Mg2Be6NiTe3O18 (P-1) by ML-r²SCAN+U → predicted min. direct gap 3.09 eV
Ba2ErCu2GaO7 (Ima2) by ML-r²SCAN+U (remark: 4f levels left out) → predicted min. direct gap 1.58 eV
As6H8IFO2 (P-1) by ML-r²SCAN+rVV10 → predicted min. direct gap 2.82 eV
CeBr3H (P42/m) by ML-r²SCAN+rVV10 → predicted min. direct gap 1.16 eV
Li4Te2P12O33 (Pnma) by ML-r²SCAN+rVV10 → predicted min. direct gap 3.94 eV
Fr2MgSnSe4 (P-4) by ML-r²SCAN → predicted min. direct gap 2.32 eV
Bi2SrTiO6 (R3) by ML-r²SCANh → predicted min. direct gap 4.00 eV
AlGa2Ni6Bi3O18 (P-1) by ML-r²SCAN → predicted min. direct gap 0.27 eV